Surrogate-model predictions for known or invented materials

Q: What does ML-DFT-r2SCAN give for monoclinic Na3Rb2IO6 (space group C2/m)?
A: The zero-point vibrational energy (ZPVE) is 53 meV atom⁻¹.